Estimates, from a fitted model

# ML-estimated static dielectric constant; ML-estimated θ_D [K]; ML-estimated band gap [electronvolts]; ML-estimated atomic volume Ω [Å^3]
Ba2NiSi2O7 (P-421m, tetragonal) | 9 431 4.8 14.73
NaNi2Ag3P2O9 | 9 347 3.1 11.91
manganese(III) bromide (MnBr3) | 6.5 151 1.8 27.7
Kr0.98Eu0.02 (Fm-3m, cubic) | 2.0 72.6 10.7 46.7
EuTi4Pd3S12 | 33 303 0.40 18.51
BaCa2Si2S7 | 11 297 3.8 23.7
calcium lanthanum niobium oxide (Ca3LaNb3O12) | 34 473 4.3 13.03
AgCl3Eu3O4Si | 10 263 2.6 18.53
YSCrO2 | 15 442 2.0 13.93
Na2Sn2TeO6 | 11 351 3.1 14.35
HoCo2TeO6 | 14 442 2.4 11.73
MgCrH8O8 | 5.6 423 3.2 9.43
titanium tin lead oxide (Ti0.81Sn0.19PbO3) | 190 307 3.7 13.02
barium cobalt praseodymium sulfide (Ba2Co4Pr2S11) | 18 290 0.77 20.5
B7Cl5 | 5.7 358 3.0 16.23
Ba2Ho0.98Al0.02NbCe0.018O6.04 | 39 438 3.8 14.95
rubidium cobalt molybdenum oxide (RbCoMoO4) | 7.5 262 2.0 17.35
MgZrSb2O8 | 15 574 4.1 11.45
Ba2Co7P6O24 | 8 460 3.5 12.19
gadolinium tantalum ruthenium oxide (GdTaRuO6) | 25 399 1.3 12.38
Sr11Ca3HgTeS18 | 13 275 2.4 25.7
Ba2Mg0.97Zn0.03WO6 | 18 420 3.6 13.30
zinc strontium tungsten oxide (Zn0.5Sr0.5WO4) | 13 322 4.0 12.82
Cs2Y7H5O14 | 14 381 5.4 13.47